According to ML-r2SCAN meta-GGA, LaTi3Co7Ge3B6 (No. 123) has a predicted band gap of 0.0 eV.
According to ML-r2SCAN+rVV10, the Ni(100)–single-layer Sb2Te3 interface has a unrelaxed work of separation of 2.7 J/m².
According to ML-r2SCAN+rVV10, Th8Bi5N (I-4) has a predicted band gap of 0.0 eV.
According to ML-r2SCAN meta-GGA, NaEuH3 (Pnma) has a mean lattice thermal conductivity with one isotope of each element at 300 K by the Boltzmann equation in r2SCAN of 3.1 W/(m K).
At the ML-r2SCAN with HSE06 band edges level, the Co_Mg defect in LaMgAsO (No. 129) (remark: further charges may be stable) shows a transition level above valence band (0/-1) of 1.1 eV.
At the ML-r2SCAN meta-GGA level, P in Pt at 600 K shows a free energy of segregation to grain boundaries of -1.4 eV.
At the ML-r2SCAN+rVV10 level, the Al(001)/TiSi2(010) (C54 type) interface (remark: this method failed a lab check) shows a work of separation of 2.4 J/m².
At the ML-r2SCAN+rVV10 with HSE06 band edges level, the hexagonal Co(0001)/monoclinic ZnSiO3(110) interface (remark: this method failed a lab check) shows an electron barrier of 2.1 eV.